ML estimates for materials that may not exist (not first-principles results):

crystal & space group & case & method & remark & result \\
\hline
cubic NaBr(100) grown on tetragonal WSi$_{2}$(001) & - & - & ML-r2SCAN+rVV10 & this method failed a lab check & work of separation 0.37 J/m² \\
Hf & No. 194 & Sn in dilute solid solution & ML-r²SCAN & - & heat of solution from its element -0.83 eV \\
Y$_{2}$BPt$_{2}$C$_{4}$ & No. 156 & (11$\bar{2}$0) surface plane & ML-r²SCAN & - & adsorption energy of O by r2SCAN -1.53 eV \\
Sb & No. 166 & Rh in dilute solid solution & ML-r2SCAN+rVV10 & - & heat of solution from its element 0.23 eV \\
Mg$_{5}$Mn$_{10}$Si$_{16}$ & No. 216 & - & ML-r²SCAN & without LO-TO splitting & highest zone-center phonon 471 cm-1 \\
non-crystalline Na–Si–Ba–O (25.5 at.% Na, 18.4 at.% Si, 3.3 at.% Ba and 52.8 at.% O) & - & - & ML-r2SCAN with HSE06's shift & a learned potential made the glass; this method failed a lab check & estimated Tauc gap 5.06 eV \\
BaSnO$_{3}$/CaZr$_{x}$Ti$_{1-x}$O$_{3}$ (x = 0.75), (001) orientation, at the in-plane lattice constant of SrZr$_{0.5}$Ti$_{0.5}$O$_{3}$ & - & - & an ML model of a dielectric-dependent hybrid + SOC & this method failed a lab check & hole barrier from the first layer into the second -0.35 eV \\
Ag(110)/single-layer SnSe$_{2}$ contact & - & - & ML-r2SCAN+rVV10 with HSE06 band edges & this method failed a lab check & electron barrier 0.02 eV \\
SiC(10$\bar{1}$0) (4H structure)/Hf(0001) interface & - & - & ML-r2SCAN+rVV10 with HSE06 band edges & - & electron barrier 1.41 eV \\
cubic LaSe(100) grown on tetragonal K$_{2}$MgH$_{4}$(001) & - & - & ML-r2SCAN+rVV10 & this method failed a lab check & work of separation 0.31 J/m² \\
Hf$_{16}$C$_{5}$N$_{3}$ & No. 166 & - & ML-r²SCAN & - & mean linear thermal expansion at 300 K 5.6 ppm/K \\
Mn2(PO4)F & C2/c & - & ML-GW (G0W0@r2SCAN) & - & estimated band gap 5.66 eV \\
Hf2Al2B7 & P63mc & - & ML-r²SCAN & - & shear modulus 148 GPa \\
Sc$_{2}$CF$_{2}$ & No. 164 & point defect $\mathrm{F_{C}}$, Δμ at the growth limit of lowest defect ΔH$_{f}$ & ML-r2SCAN+rVV10 with HSE06 band edges & further charges may be stable & formation energy with Fermi level in mid gap -0.69 eV \\
Ag$_{2}$MgSnS$_{4}$ & No. 31 & point defect $\mathrm{Fe_{Mg}}$ & ML-HSE & further charges may be stable & transition level above valence band (+1/0) 0.42 eV \\
amorphous B50Pb30Si20 oxide & - & - & ML-r2SCAN+rVV10 & a learned potential made the glass & formation energy -2.34 eV/atom \\
GaAs/GaAs$_{1-x}$P$_{x}$ (x = 0.375), (001) orientation, at the in-plane lattice constant of InP & - & - & ML-HSE06 + SOC & this method failed a lab check & hole barrier from the first layer into the second 0.06 eV \\
Ra$_{7}$Ge(BO$_{3}$)$_{6}$ & No. 148 & point defect $\mathrm{O_{i}}$ & ML-HSE & further charges may be stable & transition level above valence band (+1/0) 0.56 eV \\
V(110) on ZnTiO3(0001) (ilmenite structure) & - & - & ML-r2SCAN+rVV10 & this method failed a lab check & work of separation 2.35 J/m² \\
amorphous Ag88Ta12 oxide & - & - & ML-r2SCAN+rVV10 & a learned potential made the glass & formation energy -1.02 eV/atom \\
HfB$_{2}$O$_{5}$ & No. 15 & - & ML-r²SCAN & - & electronic permittivity 3.16 \\
Na$_{2}$Hf$_{4}$O$_{9}$ & No. 165 & - & ML-r²SCAN & - & mean lattice thermal conductivity with one isotope of each element at 300 K by the Boltzmann equation in r2SCAN 4.6 W/(m K) \\
non-crystalline Ti–Te–La–O–N (22.5 at.% Ti, 10.9 at.% Te, 4.1 at.% La, 41.2 at.% O and 21.2 at.% N) & - & - & ML-r²SCAN & a learned potential made the glass & formation energy -1.89 eV/atom \\
interface between ScPt and GaN(0001) & - & - & ML-r2SCAN with HSE06 band edges & this method failed a lab check & electron barrier 0.98 eV \\